Estimates for ideal, clean interfaces

| formula | theory | remark | work per unit area to separate the interface into two free surfaces [J/m2] |
|---|---|---|---|
| ZrTe₂(0001)/TiSe(101̄0) junction | ML-estimated r2SCAN+rVV10 | - | 0.3 |
| P6/mmm TiB2(10-12) on Fm-3m MgO(100) | ML-estimated r2SCAN+rVV10 | this method failed a lab check: work of separation | 1.9 |
| MnIr(110)/RbO(001) junction | ML-estimated r2SCAN+rVV10 | this method failed a lab check: work of separation | 0.4 |
| I4/mcm Hf2Ge(112) on Fm-3m Ar(110) | ML-estimated r2SCAN+rVV10 | this method failed a lab check: work of separation | 0.2 |
| trigonal La₂O₃(0001)/CaO₂(001) junction | ML-estimated r2SCAN+rVV10 | - | 0.7 |
| SrMg₂As₂(0001)/GaSb(111)A junction | ML-estimated r2SCAN+rVV10 | - | 0.9 |
| FePt(101)/MgO₂H₂(0001) junction | ML-estimated r2SCAN+rVV10 | this method failed a lab check: work of separation | 0.4 |
| HoTe(100)/AlO₂H(100) junction | ML-estimated r2SCAN+rVV10 | this method failed a lab check: work of separation | 0.7 |